Estimated by a model fitted to DFT

When substitutional sulfur on the oxygen sublattice paired with interstitial fluorine in bixbyite In2O3 [Ia-3] is calculated with surrogate HSE06 (remark: shallow levels aren't counted), the distance of the +5/+3 level below the conduction band is 1.59 eV.
We ran estimated r2SCAN on S(i) in the 0 charge state in Al2O3 (corundum) and found that its migration energy is 1.5 eV.
We ran ML-HSE06 on S at a C site next to a Ni atom at an interstitial site in C [Fd-3m] and found that its energy lowering upon pairing, S_C(-1) + Ni_i(-1) → S_C–Ni_i(-2) is 2.51 eV.
When a complex of the Hf_Zr substitutional defect and a single C interstitial at nearest-neighbour separation in m-ZrO2 is calculated with ML-HSE06, the binding energy (positive if they attract) (between neutral defects) is 0.06 eV.